# Surrogate-model predictions for possibly hypothetical materials (not simulated directly)

Sr3MnTe (space group P63/mmc) by ML-HSE06 with spin-orbit coupling → estimated band gap 0.06 eV